A fitted model's guesses for materials that may not exist (not first-principles results).

crystal & symmetry & theory & ε_s \\
\hline
BaLaCuTeO2 & Cmcm & ML-r2SCAN and r2SCAN+rVV10 & 16.7 \\